(110) orthorhombic AgAlTeSc surface (I2_12_12_1), from the bulk band edges by ML-HSE06 → electron affinity 3.43 eV
(110) monoclinic TlAlS2 surface (C2/c), from the bulk band edges by ML-r2SCAN → electron affinity 2.94 eV
(0001) rhombohedral TiSb3O6 surface (R-3), from the bulk band edges by ML-HSE06 → electron affinity 3.03 eV
CaBi2Te6 (P-31m), (10-11) surface, from the bulk band edges by ML-r2SCAN → electron affinity 4.32 eV
(10-10) trigonal CaMg2FeH8 surface (P-3m1), from the bulk band edges by ML-HSE06 → electron affinity 1.34 eV
(100) tetragonal ScGaO3 surface (I-4m2), from the bulk band edges by ML-r2SCAN → electron affinity 2.82 eV
(110) tetragonal RbTl2PdF5 surface (P4/mbm), from the bulk band edges by ML-HSE06 → electron affinity 2.63 eV
Sr4RhTaO8 (Cmmm), (021) surface, from the bulk band edges by ML-r2SCAN → electron affinity 1.48 eV